KCu2TaSe4 in Ama2 | ML-DFT-r2SCAN | static dielectric constant: 9
(112) Ti2NbRh2Au2 surface in I4/mmm | ML-DFT-r2SCAN | work function: 4.1 eV
K4LaNp3O12 in Im-3m | ML-DFT-r2SCAN | formation energy: -3.0 eV per atom
Mg2La/H-terminated diamond(111) metal-semiconductor junction | ML-DFT-r2SCAN | interface energy: -0.2 J/m²
Ta6FeNiGe in P-3m1 | ML-DFT-r2SCAN | mean linear thermal expansion at 300 K: 7 ppm/K
Ba4OF6 in P42/nmc, at 300 K | ML-DFT-r2SCAN | isotopically pure lattice thermal conductivity: 4 W/(m K)
Fe2O3(0001)/CdTe(110) heterointerface, lattice match 2 | ML-r2SCAN+rVV10 with HSE06 band edges | valence offset (film less substrate): -1.2 eV
C16H13N3O2 in Cc, H and C on each other's sites, charge: 0 | ML-DFT-r2SCAN | energy to exchange two nearby atoms: 0.7 eV
(010) HfZn2Ge2 surface in Cmcm | ML-DFT-r2SCAN | work function: 4.2 eV
Ba2Cr2F7 in P-1 | ML-DFT-HSE06 | predicted band gap: 2.9 eV
IrAs3O9 in C2/c | ML-DFT-HSE06 | predicted band gap: 2.5 eV
GaAs/AlAs0.75Sb0.25 on GaP(001) | ML-HSE06 with spin–orbit coupling (remark: this method failed a lab check) | hole barrier from the first layer into the second: 0.1 eV
SrMn(SO4)2 in P-1 | ML-r2SCAN+U+rVV10 | bulk modulus: 63 GPa
Ga3Mo2S7 in P21/m | ML-DFT-r2SCAN (remark: without LO-TO splitting) | highest zone-center phonon frequency: 433 cm⁻¹
a-Mg0.47Si0.4Ti0.13O1.33N0.13 | an ML model of a learned potential | density: 2.9 g/cm³
BaB2Se6(001)/CsS(101) heterointerface, lattice match 2 | ML-r2SCAN+rVV10 with HSE06 band edges | valence offset (film less substrate): -1.4 eV